Surrogate-model predictions

ML-estimated HSE06 gives the Mg_Zn–P_O complex in wurtzite ZnO (P6_3mc, #186) (remark: shallow levels aren't counted) a transition level ε(+1/0) measured from the VBM of 1.02 eV.
ML-HSE06 gives the Al_Hf–Fe_Si complex in tetragonal HfSiO4 (I4_1/amd, #141) (remark: shallow levels aren't counted) a transition level ε(−2/−3) measured from the VBM of 5.12 eV.